# Neural-network predictions for possibly hypothetical materials (not simulated directly)

Al3Ni4Ca(110) surface [Im-3m]
functional: ML-RPBE
adsorption energy of S by RPBE: -2.19 eV

GaSb/In0.375Al0.625Sb interface grown on GaAs(001)
functional: ML-HSE06 + spin-orbit coupling
remark: this method failed a lab check
hole barrier from the first layer into the second: 0.17 eV

Ru2Ge3 [P-4c2]
functional: ML-r²SCAN
remark: without LO-TO splitting
top optical phonon: 330 cm⁻¹

Bi4RhTe [C2/c]
functional: ML-r2SCAN+rVV10
bulk modulus: 41.2 GPa

MnCu(210) surface [Pm-3m]
functional: ML-r²SCAN
work function: 4.15 eV

InLaO3 [Pnma], chlorine at the oxygen position
functional: ML-HSE06
remark: further charges may be stable
transition level above valence band (0/-1): 4.22 eV

GaAs0.875P0.125/AlSb interface grown on InP(001)
functional: ML-HSE06 + spin-orbit coupling
remark: this method failed a lab check
hole barrier from the first layer into the second: -0.26 eV

ZnSc2S4 [P21212]
functional: ML-HSE06
electronic permittivity: 6.35

SiB3(110) (Imma) on KNdTe2(0001) (R-3m)
functional: ML-r2SCAN+rVV10 with HSE06 band edges
remark: 4f levels left out
valence offset (film less substrate): -0.99 eV

HfCdGeO5 [P21]
functional: ML-r²SCAN
remark: without LO-TO splitting
top optical phonon: 865 cm⁻¹

Ni3Ag3Rh2F16 [C222]
functional: ML-r²SCAN
predicted band gap: 0.00 eV

VO5Sb [Cc]
functional: ML-r²SCAN
remark: without LO-TO splitting
top optical phonon: 987 cm⁻¹

Al2Zn3Sb2Te3 [C2]
functional: ML-HSE06+D3
energy of formation: -0.40 eV per atom

Ru2CeGe2 [I4/mmm]
functional: ML-HSE06
predicted band gap: 0.00 eV

KYMgSeS2 [R3m], (11-20) surface
functional: ML-r2SCAN+rVV10
ionization potential: 5.06 eV

Ru(10-11) (P63/mmc) deposited on CaZnF4(001) (I41/a)
functional: ML-r2SCAN+rVV10 with HSE06 band edges
remark: this method failed a lab check
electron barrier: 2.40 eV

Ru3HfDy2 [P4/mmm]
functional: ML-GGA-PBEsol
shear modulus: 66 GPa

Dy(10-11) (P63/mmc) deposited on SrCuAs(10-12) (P63/mmc)
functional: ML-r2SCAN+rVV10 with HSE06 band edges
remark: this method failed a lab check; 4f levels left out
electron barrier: 0.40 eV

Ag3In2P3O12 [C2/c]
functional: ML-HSE06
electronic permittivity: 3.17

ZrN(100) (Fm-3m)/AlGaAs2(100) (P-4m2) [zincblende (110)] interface, coincidence cell 3
functional: ML-r2SCAN+rVV10
remark: this method failed a lab check
work of separation: 1.27 J/m²

Cs10Be4O9 [P4bm]
functional: ML-r²SCAN
predicted band gap: 2.67 eV

Li2V3Se4 [Pmn21]
functional: ML-r²SCAN
predicted band gap: 1.12 eV

CoMoB amorphous alloy (atomic ratio Co:Mo:B = 84:3:13)
functional: ML-r²SCAN
remark: a learned potential made the glass; the modulus is about 15% above a fully relaxed glass's
Young's modulus: 168 GPa

NbNi2N3 [C2/m], titanium at the niobium position, in the growth that favours it most
functional: ML-r2SCAN with HSE06 band edges
remark: further charges may be stable
formation energy with Fermi level in mid gap: 0.14 eV